YMnInTe3 [#63], Mn monovacancy; ML-HSE (remark: further charges may be stable); acceptor ionization energy (0/-1): 0.21 eV
Mg2TeSe [#8], F-for-Te substitution; ML-HSE (remark: further charges may be stable); acceptor ionization energy (0/-1): 2.51 eV
yttrium oxychloride [#59], antisite Cl on the O sublattice; ML-r2SCAN+rVV10 with HSE06 band edges (remark: further charges may be stable); acceptor ionization energy (0/-1): 5.26 eV
YPO4 [I41/amd], Hf on Y's site; ML-r2SCAN with HSE06 band edges (remark: further charges may be stable); acceptor ionization energy (0/-1): 7.59 eV
BaSi6ON8 [#44], Al-for-Si substitution; ML-r2SCAN with HSE06 band edges (remark: further charges may be stable); acceptor ionization energy (0/-1): 0.97 eV
AgGa3As2Se2 [#115], Mg-for-Ga substitution; ML-r2SCAN with HSE06 band edges (remark: further charges may be stable); acceptor ionization energy (0/-1): 0.05 eV
Cu2HgSiTe4 [#121], Cu monovacancy; ML-r2SCAN+rVV10 with HSE06 band edges (remark: further charges may be stable); acceptor ionization energy (0/-1): 0.02 eV
Cr15Ta16O84(SeO4) [#160], Cr monovacancy; ML-r2SCAN with HSE06 band edges (remark: further charges may be stable); acceptor ionization energy (0/-1): 2.14 eV
BaSi7N10 [#7], Pr-for-Ba substitution; ML-r2SCAN with HSE06 band edges (remark: further charges may be stable; 4f levels left out); acceptor ionization energy (0/-1): 4.50 eV
GeAsS [#52], O-for-S substitution; ML-r2SCAN+rVV10 with HSE06 band edges (remark: further charges may be stable); acceptor ionization energy (0/-1): 2.32 eV
iron disilicide [#64], B-for-Si substitution; ML-r2SCAN with HSE06 band edges (remark: further charges may be stable); acceptor ionization energy (0/-1): 0.15 eV
GaB3N4 [#215], native N interstitial; ML-HSE (remark: further charges may be stable); acceptor ionization energy (0/-1): 2.99 eV
Ca2ZrO4 [#55], Nb-for-Zr substitution; ML-HSE (remark: further charges may be stable); acceptor ionization energy (0/-1): 5.13 eV
Be2GeSiP4 [I-4], S on P's site; ML-HSE (remark: further charges may be stable); acceptor ionization energy (0/-1): 1.79 eV
CaGe4O9 [#5], Li-for-Ca substitution; ML-r2SCAN with HSE06 band edges (remark: further charges may be stable); acceptor ionization energy (0/-1): 1.60 eV
Ag2GaBS4 [#82], Ag monovacancy; ML-r2SCAN with HSE06 band edges (remark: further charges may be stable); acceptor ionization energy (0/-1): 0.13 eV
MgGaAsSe [R3m], As vacancy; ML-HSE (remark: further charges may be stable); acceptor ionization energy (0/-1): 1.23 eV
BaAsSe3 [#14], Cl-for-Se substitution; ML-r2SCAN+rVV10 with HSE06 band edges (remark: further charges may be stable); acceptor ionization energy (0/-1): 1.19 eV
Li3Y3SnS8 [#166], N-for-S substitution; ML-r2SCAN with HSE06 band edges (remark: further charges may be stable); acceptor ionization energy (0/-1): 0.78 eV
BiSc4Ti3NbO16 [P-1], Nb vacancy; ML-DD-RSH-CAM (remark: further charges may be stable); acceptor ionization energy (0/-1): 1.57 eV
Au3SnP7 [P21/m], interstitial H; ML-r2SCAN with HSE06 band edges (remark: further charges may be stable); acceptor ionization energy (0/-1): 0.43 eV
Ba3Ca3Zr4Ti2N12 [#121], C-for-N substitution; ML-DD-RSH-CAM (remark: further charges may be stable); acceptor ionization energy (0/-1): 1.09 eV
Ba8Al10O5(BO3)12 [#2], Be-for-B substitution; ML-HSE (remark: further charges may be stable); acceptor ionization energy (0/-1): 1.17 eV
Cs8K3RbGa2Sb6 [#11], antisite Sb on the K sublattice; ML-HSE (remark: further charges may be stable); acceptor ionization energy (0/-1): 1.14 eV
Au2B2SeS3 [#5], antisite Se on the B sublattice; ML-r2SCAN with HSE06 band edges (remark: further charges may be stable); acceptor ionization energy (0/-1): 0.99 eV
KAs2Se3 [#62], N-for-Se substitution; ML-HSE (remark: further charges may be stable); acceptor ionization energy (0/-1): 0.55 eV
Cu2LuAlSe2S2 [#5], Al monovacancy; ML-HSE (remark: further charges may be stable); acceptor ionization energy (0/-1): 0.40 eV
tin dioxide [#136], N-for-O substitution; ML-r2SCAN with HSE06 band edges (remark: further charges may be stable); acceptor ionization energy (0/-1): 2.54 eV
CoGeTe [#61], P-for-Te substitution; ML-HSE (remark: further charges may be stable); acceptor ionization energy (0/-1): 0.02 eV
KAgO [#139], native O interstitial; ML-DD-RSH-CAM (remark: further charges may be stable); acceptor ionization energy (0/-1): 2.83 eV
GaCu8Sn3As4S16 [#2], antisite S on the As sublattice; ML-r2SCAN with HSE06 band edges (remark: further charges may be stable); acceptor ionization energy (0/-1): 0.43 eV
KTe2O3 [#9], Te monovacancy; ML-r2SCAN with HSE06 band edges (remark: further charges may be stable); acceptor ionization energy (0/-1): 1.58 eV